According to ML-HSE06+SOC, the interface of In$_{0.75}$Ga$_{0.25}$As$_{0.8125}$Sb$_{0.1875}$ with In$_{0.3125}$Ga$_{0.6875}$As$_{0.6875}$Sb$_{0.3125}$, (001) orientation, at the in-plane lattice constant of InP (remark: this method failed a lab check) has a hole barrier from the first layer into the second of 0.0 eV. At the ML-DFT (r2SCAN) level, BaLa$_4$Au$_5$ intermetallic (P4/mmm) shows a plasma frequency of 4.4 eV. At the ML-r2SCAN+rVV10 level, cubic GaSb(110) grown on cubic AlP(111)B, fit 2 (remark: this method failed a lab check) shows a work of separation of 1.0 J/m². At the ML-DFT (r2SCAN) level, the Sr/diamond(001) interface shows an interface energy of 3.5 J/m². According to ML-r2SCAN+rVV10, rhombohedral AlF$_3$(01$\bar{1}$2) grown on orthorhombic ScAlN$_2$(110) [wurtzite (10-10)] (remark: this method failed a lab check) has a work of separation of 1.3 J/m². According to ML-DD-RSH-CAM with spin-orbit coupling, Ba2SeBr2 (P-3m1) has an estimated band gap of 5.1 eV. According to ML-DFT (r2SCAN), the (211) surface of Pr2ReO5 (P4/n) has a surface energy of 1.0 J/m2. According to ML-r2SCAN+U+rVV10, Tl$_2$CrCl$_4$ (thallium chromium chloride) (I4/mmm) has an estimated band gap of 0.0 eV. According to ML-r2SCAN+rVV10, the AlPO$_4$(10$\bar{1}$2) (berlinite structure)/CuPd(110) interface (remark: this method failed a lab check) has a work of separation of 0.7 J/m². At the ML-r2SCAN+D3 level, amorphous Ge$_5$Si$_9$Te$_{60}$Se$_{26}$ (remark: a learned potential made the glass) shows a formation energy of 0.0 eV/atom. According to ML-HSE06+D3, Bi$_3$In$_5$O$_{12}$ (bismuth indium oxide) (Ia$\bar{3}$d) has an estimated band gap of 3.8 eV. At the ML-DFT (r2SCAN) level, Sc$_2$Ga intermetallic (P6$_3$/mmc) (remark: without LO-TO splitting) shows a top optical phonon of 245 cm-1. According to ML-r2SCAN+U, Cr and Ir on each other's sites in V2CrIr6O21 (C2221) (charge: 0) has an energy to exchange two nearby atoms of 0.1 eV. At the ML-r2SCAN+rVV10 with HSE06 band edges level, trigonal CuScS$_2$(11$\bar{2}$0) covered by cubic AlP(110) shows a valence offset (film less substrate) of -0.4 eV. According to ML-hybrid DFT (HSE06), CaFe(CO$_3$)$_2$ (P$\bar{1}$) has an estimated band gap of 4.0 eV. At the ML-r2SCAN+rVV10 with HSE06 band edges level, W on Sb's site in BiSb7Te12 (C2/m) (remark: further charges may be stable) shows a transition level above valence band (0/-1) of 0.3 eV. At the ML-DFT (r2SCAN) level, a neutral N vacancy defect in Cs$_2$SmReN$_4$ (cesium samarium rhenium nitride) (P2$_1$/m) (N-rich limit) shows a defect formation energy of 2.8 eV. According to ML-r2SCAN+rVV10 with HSE06 band edges, Se-site F in Mo$_2$SeS$_3$ (P3m1) (at the allowed chemical potentials that minimize its formation energy) (remark: further charges may be stable) has a formation energy with Fermi level in mid gap of 1.1 eV. At the ML-r2SCAN with HSE06 band edges level, Pd2As on Si(110) (remark: this method failed a lab check) shows an electron barrier of 0.6 eV. According to ML-DFT (r2SCAN), amorphous SiO2/HfO2 with an oxide layer of 50% P and 50% Tl (remark: a learned potential made the glass; this method failed a lab check; the HfO2 is largely crystalline) has a threshold shift of -0.95 V. According to ML-r2SCAN with HSE06 band edges, Cd-site Cr in CdGaPS (R3m) (remark: further charges may be stable) has a transition level above valence band (+1/0) of 0.6 eV. According to ML-DFT (r2SCAN), a Ta$_3$Y electrode on a-SiO$_2$ (remark: a learned potential made the glass) has a unrelaxed work of separation of 2.7 J/m². At the ML-hybrid DFT (HSE06) level, SnGeO$_3$ (P2$_1$/c) shows a static permittivity of 14. At the ML-r2SCAN+rVV10 level, amorphous Ge37Si31Se32 (remark: a learned potential made the glass) shows a Young's modulus of 57 GPa.